Machine-learning estimates, not calculations

orthorhombic PdS2(001)/orthorhombic BiInO3(100) interface | ML-r²SCAN+rVV10 | work of separation: 0.4 J m-2
Pm-3m YMg(100) on I4/mcm Ta5Si3(110) | ML-r²SCAN+rVV10 | work of separation: 2.85 J m-2
Fm-3m Cs2GeF6(111) on Fm-3m Li2O(111) | ML-r²SCAN+rVV10 | work of separation: 0.42 J m-2
Pnma SrNbO3(101) on Fm-3m HoN(100) | ML-r²SCAN+rVV10 (remark: this method failed a lab check: work of separation) | work of separation: 2.9 J m-2
orthorhombic CuSbS2(001)/tetragonal Ba3In2O6(001) interface | ML-r²SCAN+rVV10 | work of separation: 0.54 J m-2
CaCu5-type YCo5(11-21)/hexagonal Tb(0001) interface | ML-r²SCAN+rVV10 | work of separation: 3.73 J m-2
TiSi2(010) (Cmcm)/cubic Fe(100) interface | ML-r²SCAN+rVV10 | work of separation: 4.28 J m-2
hexagonal Sr(0001)/rhombohedral NaScO2(10-14) interface | ML-r²SCAN+rVV10 (remark: this method failed a lab check: work of separation) | work of separation: 0.41 J m-2
hexagonal Hf5Al3N(10-10)/cubic LaSn3(110) interface | ML-r²SCAN+rVV10 | work of separation: 2.57 J m-2
P63/mmc ZrNi3(10-10) on F-43m GaP(100) | ML-r²SCAN+rVV10 (remark: this method failed a lab check: work of separation) | work of separation: 2.97 J m-2
cubic Sc3InN(110)/SiC(110) (F-43m) interface | ML-r²SCAN+rVV10 (remark: this method failed a lab check: work of separation) | work of separation: 3 J m-2
P4/mmm Ba2Nb5O9(001) on Pm-3m FeNi3(110) | ML-r²SCAN+rVV10 | work of separation: 2.21 J m-2
Im-3m Mo(100) on C2/m Ga4GeO8(001) | ML-r²SCAN+rVV10 (remark: this method failed a lab check: work of separation) | work of separation: 2.87 J m-2
orthorhombic Sr2SnS4(010)/tetragonal BaTiO3(110) interface | ML-r²SCAN+rVV10 | work of separation: 1.12 J m-2
orthorhombic Ir3Si4(100)/tetragonal Cu2ZnGeSe4(001) interface | ML-r²SCAN+rVV10 (remark: this method failed a lab check: work of separation) | work of separation: 1.23 J m-2
marcasite-type CuSe2(101)/cubic VN(100) interface | ML-r²SCAN+rVV10 | work of separation: 1.2 J m-2